# Machine-learning estimates for real and hypothetical materials (not first-principles results)

formula & theory & remark & effective work function [eV] \\
\hline
a-HfSiO$_4$–largely disordered Sr$_3$Al interface, with 4.5 interfacial O atoms per nm² & ML-r²SCAN & a learned potential made the glass; this method failed a lab check & 3.64 \\
a-HfO$_2$–crystalline TaWN$_2$ interface & ML-r²SCAN & a learned potential made the glass; this method failed a lab check & 4.60 \\
Ti3Zr on amorphous SiO2 & ML-r²SCAN & a learned potential made the glass; this method failed a lab check & 3.72 \\
a-Al$_2$O$_3$–Ba$_3$Sr interface & ML-r²SCAN & a learned potential made the glass; this method failed a lab check & 3.28 \\